| Formula | Space group | Theory | Remark | Result |
|---|---|---|---|---|
| zinc ruthenium tin oxide Zn16RuSn15O48 | P1 | ML-HSE06 | - | estimated bandgap 1.84 eV |
| cubic V3Ge(110) on top of cubic NaCl(100), coincidence cell 3 | - | ML-r2SCAN+rVV10 with HSE06 band edges | this method failed a lab check | electron barrier height 1.23 eV |